Values estimated by a neural network.

We ran ML-r2SCAN+rVV10 with HSE06 band edges on a H-on-S substitution (H_{S}) in NbS₃ (P1̄, no. 2) (at the chemical potential limit most favorable to the defect) (remark: further charges may be stable) and found that its formation energy at the VBM for charge state 0 is 1.36 eV.
We ran ML-r2SCAN with HSE06 band edges on Te vacancy in TlAuTe (Pbca) (in the growth that favours it most) (remark: further charges may be stable) and found that its formation energy at the VBM for charge state 0 is 1.32 eV.
When interstitial K in K3ScAs2 (P-1) (in the growth that favours it most) is calculated with ML-r2SCAN+rVV10 with HSE06 band edges (remark: further charges may be stable), the formation energy at the VBM for charge state 0 is 0.91 eV.
We ran ML-r2SCAN with HSE06 band edges on a La vacancy defect (v_{La}) in La₂ZnS₄ (Pnma, no. 62) (at the chemical potential limit most favorable to the defect) (remark: further charges may be stable) and found that its formation energy at the VBM for charge state 0 is 3.41 eV.
We ran ML-r2SCAN with HSE06 band edges on a Mg vacancy defect (v_{Mg}) in MgGeAsP (Cc, no. 9) (at the chemical potential limit most favorable to the defect) (remark: further charges may be stable) and found that its formation energy at the VBM for charge state 0 is 2.78 eV.
When a F-on-Se substitution (F_{Se}) in MgCdTeSe (R3m, no. 160) (at the chemical potential limit most favorable to the defect) is calculated with ML-r2SCAN+rVV10 with HSE06 band edges (remark: further charges may be stable), the formation energy at the VBM for charge state 0 is 2.13 eV.
We ran ML-r2SCAN with HSE06 band edges on Ti on Ta's site in CaBi2Ta2O9 (Cmc21) (in the growth that favours it most) (remark: further charges may be stable) and found that its formation energy at the VBM for charge state 0 is 1.46 eV.
We ran ML-r2SCAN+rVV10 with HSE06 band edges on a Pm-on-Sr substitution (Pm_{Sr}) in Sr₂MgAs₂ (Cmc2₁, no. 36) (at the chemical potential limit most favorable to the defect) (remark: further charges may be stable) and found that its formation energy at the VBM for charge state 0 is 1.04 eV.
We ran ML-r2SCAN+rVV10 with HSE06 band edges on a Cd vacancy defect (v_{Cd}) in Cd₄TeSeS₂ (I4̄2m, no. 121) (at the chemical potential limit most favorable to the defect) (remark: further charges may be stable) and found that its formation energy at the VBM for charge state 0 is 2.24 eV.
We ran ML-r2SCAN+rVV10 with HSE06 band edges on Er on Sn's site in SnS2 (P-3m1) (in the growth that favours it most) (remark: further charges may be stable) and found that its formation energy at the VBM for charge state 0 is 1.83 eV.
We ran ML-r2SCAN+rVV10 with HSE06 band edges on a N-on-As substitution (N_{As}) in RbGe₃As₃ (Pnma, no. 62) (at the chemical potential limit most favorable to the defect) (remark: further charges may be stable) and found that its formation energy at the VBM for charge state 0 is 1.65 eV.
When a F-on-O substitution (F_{O}) in SrTe₃O₈ (P4₂/m, no. 84) (at the chemical potential limit most favorable to the defect) is calculated with ML-r2SCAN with HSE06 band edges (remark: further charges may be stable), the formation energy at the VBM for charge state 0 is 1.30 eV.
When an Al-on-Mg substitution (Al_{Mg}) in MgO (P6₃mc, no. 186) (at the chemical potential limit most favorable to the defect) is calculated with ML-r2SCAN with HSE06 band edges (remark: further charges may be stable), the formation energy at the VBM for charge state 0 is 1.19 eV.
When an O-on-F substitution (O_{F}) in Ba₃ZrF₁₀ (Cmcm, no. 63) (at the chemical potential limit most favorable to the defect) is calculated with ML-r2SCAN with HSE06 band edges (remark: further charges may be stable), the formation energy at the VBM for charge state 0 is 1.80 eV.
When an O-on-P substitution (O_{P}) in ZnSiAsP (Cc, no. 9) (at the chemical potential limit most favorable to the defect) is calculated with ML-r2SCAN with HSE06 band edges (remark: further charges may be stable), the formation energy at the VBM for charge state 0 is 2.70 eV.
We ran ML-r2SCAN with HSE06 band edges on a F-on-O substitution (F_{O}) in LaY₇O₁₂ (C2/c, no. 15) (at the chemical potential limit most favorable to the defect) (remark: further charges may be stable) and found that its formation energy at the VBM for charge state 0 is 0.90 eV.
We ran ML-r2SCAN with HSE06 band edges on the F self-interstitial (Fᵢ) in RaSnF₆ (R3̄, no. 148) (at the chemical potential limit most favorable to the defect) (remark: further charges may be stable) and found that its formation energy at the VBM for charge state 0 is 2.01 eV.
When a Si-on-Ga substitution (Si_{Ga}) in AgZnGaTe₃ (Cm, no. 8) (at the chemical potential limit most favorable to the defect) is calculated with ML-r2SCAN+rVV10 with HSE06 band edges (remark: further charges may be stable), the formation energy at the VBM for charge state 0 is 1.19 eV.
We ran ML-r2SCAN with HSE06 band edges on a Zn antisite on the Ba site (Zn_{Ba}) in BaZn₂(PO₄)₂ (P2₁/c, no. 14) (at the chemical potential limit most favorable to the defect) (remark: further charges may be stable) and found that its formation energy at the VBM for charge state 0 is 1.27 eV.
When the Y self-interstitial (Yᵢ) in Y₄C₃ (I4̄3d, no. 220) (at the chemical potential limit most favorable to the defect) is calculated with ML-r2SCAN with HSE06 band edges (remark: further charges may be stable), the formation energy at the VBM for charge state 0 is 5.99 eV.
We ran ML-r2SCAN with HSE06 band edges on a Sb-on-Te substitution (Sb_{Te}) in Ag₂Ga₂TeS₃ (C2, no. 5) (at the chemical potential limit most favorable to the defect) (remark: further charges may be stable) and found that its formation energy at the VBM for charge state 0 is 1.05 eV.
When a Co-on-Zr substitution (Co_{Zr}) in Na₄ZrMo₄O₁₆ (C2/c, no. 15) (at the chemical potential limit most favorable to the defect) is calculated with ML-r2SCAN with HSE06 band edges (remark: further charges may be stable), the formation energy at the VBM for charge state 0 is 2.17 eV.
When an O vacancy defect (v_{O}) in Cu₂CdTaTeO₃ (Cm, no. 8) (at the chemical potential limit most favorable to the defect) is calculated with ML-r2SCAN with HSE06 band edges (remark: further charges may be stable), the formation energy at the VBM for charge state 0 is 2.07 eV.
When an Al-on-Zn substitution (Al_{Zn}) in Zn₃TeS₂ (Fdd2, no. 43) (at the chemical potential limit most favorable to the defect) is calculated with ML-r2SCAN+rVV10 with HSE06 band edges (remark: further charges may be stable), the formation energy at the VBM for charge state 0 is 1.31 eV.
When a Se vacancy defect (v_{Se}) in Ca₂ZnSe₂S (Cmc2₁, no. 36) (at the chemical potential limit most favorable to the defect) is calculated with ML-r2SCAN with HSE06 band edges (remark: further charges may be stable), the formation energy at the VBM for charge state 0 is 2.28 eV.
When Mo on As's site in CaZn2As2 (P-3m1) (in the growth that favours it most) is calculated with ML-r2SCAN with HSE06 band edges (remark: further charges may be stable), the formation energy at the VBM for charge state 0 is 2.53 eV.
When a N-on-Te substitution (N_{Te}) in ZnMoTeO₆ (P2₁2₁2, no. 18) (at the chemical potential limit most favorable to the defect) is calculated with ML-r2SCAN+rVV10 with HSE06 band edges (remark: further charges may be stable), the formation energy at the VBM for charge state 0 is 4.20 eV.
We ran ML-r2SCAN+rVV10 with HSE06 band edges on a Li-on-Cd substitution (Li_{Cd}) in CdSe (F4̄3m, no. 216) (at the chemical potential limit most favorable to the defect) (remark: further charges may be stable) and found that its formation energy at the VBM for charge state 0 is 1.05 eV.
When a Nb-on-Hf substitution (Nb_{Hf}) in HfSe₂ (P3̄m1, no. 164) (at the chemical potential limit most favorable to the defect) is calculated with ML-r2SCAN+rVV10 with HSE06 band edges (remark: further charges may be stable), the formation energy at the VBM for charge state 0 is 0.69 eV.
We ran ML-r2SCAN with HSE06 band edges on a Na-on-O substitution (Na_{O}) in Sr₁₁Al₁₄O₃₂ (C2, no. 5) (at the chemical potential limit most favorable to the defect) (remark: further charges may be stable) and found that its formation energy at the VBM for charge state 0 is 2.16 eV.
We ran ML-r2SCAN with HSE06 band edges on Sn vacancy in TlAlSnS3 (P21/m) (in the growth that favours it most) (remark: further charges may be stable) and found that its formation energy at the VBM for charge state 0 is 0.68 eV.
When a N-on-O substitution (N_{O}) in V₂Te₂O₉ (P2₁/c, no. 14) (at the chemical potential limit most favorable to the defect) is calculated with ML-r2SCAN with HSE06 band edges (remark: further charges may be stable), the formation energy at the VBM for charge state 0 is 4.08 eV.